# Machine-learning estimates for materials that may not exist (not first-principles results)

ML-r2SCAN run on Ba7 Rh4 Sn6 Sr3 in No. 107 finished: optical reflectivity R at 450 nm = 40.8 %
ML-r2SCAN run on Co1 Fr1 S2 in No. 166 finished: predicted volume deformation potential of the minimum direct band gap = -0.29 eV